Compound & Symmetry & Theory & Electron density-of-states effective mass [m₀] \\
\hline
C$_5$H$_{11}$MnFO$_6$ & Cc, #9 & ML-r2SCAN+U+rVV10 & 7 \\
HgAg$_2$Sc$_{14}$Ba$_{14}$Se$_{37}$ & P2/m, #10 & ML-r2SCAN meta-GGA & 1.6 \\
Cd$_3$Ca$_3$Sb$_8$O$_{26}$ & Cm, #8 & ML-r2SCAN meta-GGA & 0.3 \\
ScLaSrO$_4$ & P2$_1$/c, #14 & ML-r2SCAN meta-GGA & 1.2 \\